Machine-learning estimates, not calculations

At the ML-HSE06 level, interstitial C beside As in place of one Si atom in alpha-quartz SiO2 shows a binding energy (positive if they attract) (As_Si(0) + C_i(0) → As_Si–C_i(0)) of 2.51 eV.

At the ML-estimated HSE06 level, a complex of substitutional aluminum on the tungsten sublattice and substitutional gallium on the tungsten sublattice in bulk 2H-WS2 shows a binding energy (positive if they attract) (Al_W(-1) + Ga_W(-1) → Al_W–Ga_W(-2)) of -0.1 eV.

At the ML-predicted HSE06 level, Cl on O's site next to Na on Ti's site in tetragonal SrTiO3 shows a Fermi-level-dependent binding energy at the conduction band's bottom of 0.39 eV.

At the ML-HSE06 level, P on C's site next to interstitial Cu in 4H-SiC shows a binding energy for E_F pinned at the valence band's top of -0.32 eV.

At the ML-predicted HSE06 level, the 1NN complex of the K_Hf substitutional defect with the Ag-on-Hf substitution in m-HfO2 shows a binding energy (positive if they attract) (Ag_Hf(-2) + K_Hf(-2) → Ag_Hf–K_Hf(-4)) of 0.71 eV.

According to ML-HSE06, Li on the Mg site beside Cl at an O site in B1 MgO has a binding energy evaluated at the valence band's top of 0.72 eV.

According to ML-predicted HSE06, the B_Al-Cl_i complex in zinc-blende AlAs has a binding energy with the Fermi level at the valence band's top of 0.5 eV.

At the surrogate HSE06 level, the 1NN complex of Al substituting for Si with one Cl atom in an interstitial position in diamond cubic Si shows a neutral-state association energy of 2.07 eV.

According to ML-predicted HSE06, Ta replacing a Ge atom paired with the Ge vacancy in diamond-cubic Ge has a binding energy (positive if they attract) (Fermi level at the valence band's top) of 1.14 eV.

At the ML-predicted HSE06 level, Al replacing a Ga atom paired with Sb at a Ga site in beta-Ga2O3 shows a complex binding energy with E_F at the host's own trapped hole's level of 0.03 eV.

According to ML-estimated HSE06, the Cu_i-O_i pair in α-Al2O3 has a binding energy when E_F lies at mid-gap of 0.97 eV.

According to estimated HSE06, the nearest-neighbour pair of Sb on the Al sublattice and Ga on the La sublattice in rhombohedral LaAlO3 has a binding energy (positive if they attract) (between neutral defects) of 0.62 eV.